ML-r²SCAN+rVV10 with HSE06 band edges gives P on As's site in Ga4P3As (I-42m) (in the growth that favours it most) (remark: further charges may be stable) a defect formation energy E^f for a mid-gap Fermi level of -0.03 eV.